Estimated by a model fitted to DFT

compound & method & remark & W$_{sep}$ [J m⁻²] \\
\hline
film of RbHoSe$_2$ (10-14) on AgGaTe$_2$ (110) & surrogate r2SCAN+rVV10 & - & 0.43 \\
film of CuAu$_3$ (110) on Cu$_2$WS$_4$ (001) & surrogate r2SCAN+rVV10 & this method failed a lab check: work of separation & 0.93 \\
film of TiGe$_2$ (111) on MoSi$_2$ (110) & surrogate r2SCAN+rVV10 & - & 2.29 \\
P42/n Zr3Si(100) on Pm-3m ZrIr3(100) & surrogate r2SCAN+rVV10 & - & 5.53 \\